Within ML-r2SCAN, Tl2Be(H2P2O7)2·2H2O (P-1) is found to have a bulk modulus B of 22.1 GPa.
PtAg₃Zn₃Zr₁₆Br (Imm2) was studied in ML-r2SCAN, where its bulk modulus B equals 108 GPa.